Machine-learning estimates, not calculations

According to ML-estimated DFT (r2SCAN), Ni-vacancy-assisted migration of Ni-site P in Ni (Fm3̄m) (fcc) has a migration barrier of 1.19 eV.
According to ML-predicted DFT (r2SCAN), Ga interstitial migration in ZnTe (F4̄3m) (zinc-blende, +3 charge state) has a migration barrier of 1.15 eV.
At the ML-hybrid DFT (HSE06) level, Au on C's site next to Mg on Si's site in 4H-SiC (P63mc) (remark: shallow levels aren't counted) shows an E(3-/2-) - E_VBM of 2.8 eV.
At the ML-predicted hybrid DFT (HSE06) level, a complex of Ni at the B position and Ga at the B position in h-BN (P6₃/mmc) shows a binding energy of the complex for (Ga_B-Ni_B)⁰ formed from Ga_B⁰ + Ni_B⁰ (energy released on pairing) of 0.26 eV.
At the ML-hybrid DFT (HSE06) level, a complex of Ga at the Zr position and Fe at the Zr position in ZrSiO₄ (I4₁/amd) (remark: shallow levels aren't counted) shows an E(3-/2-) - E_VBM of 4.69 eV.
At the estimated hybrid DFT (HSE06) level, a complex of P at the O position and Ga at the Y position in cubic Y₂O₃ (Ia3̄) (remark: shallow levels aren't counted) shows an E(3-/1-) - E_VBM of 5.47 eV.
According to surrogate hybrid DFT (HSE06), a complex of a Cr interstitial defect and N at the As position in cubic BAs has a binding energy of the complex for (N_As-Crᵢ)¹⁻ formed from N_As¹⁻ + Crᵢ⁰ (energy released on pairing) of 1.29 eV.
At the estimated hybrid DFT (HSE06) level, a complex of Y at the Zn position and Ge at the Zn position in wurtzite ZnO (remark: shallow levels aren't counted) shows an E(1+/3+) - E_VBM of 1.91 eV.
At the ML-hybrid DFT (HSE06) level, a complex of an O interstitial defect and a C interstitial defect in beta-Si₃N₄ shows a binding energy of the complex for (Cᵢ-Oᵢ)¹⁻ formed from Cᵢ⁰ + Oᵢ¹⁻ (energy released on pairing) of 2.68 eV.
According to ML-estimated hybrid DFT (HSE06), a complex of the N vacancy and Ag at the Si position in sinoite (Si₂N₂O) (remark: shallow levels aren't counted) has an E(3-/2-) - E_VBM of 5.81 eV.
At the estimated hybrid DFT (HSE06) level, interstitial Li next to interstitial O in bixbyite In2O3 (Ia-3) (remark: shallow levels aren't counted) shows an E(1+/2+) - E_VBM of 0.54 eV.
At the ML-predicted hybrid DFT (HSE06) level, Cu on Zr's site next to W on Zr's site in monoclinic ZrO2 (P21/c) shows a binding energy of the complex for (Cu_Zr-W_Zr)³⁺ formed from Cu_Zr¹⁺ + W_Zr²⁺ (energy released on pairing) of 0.08 eV.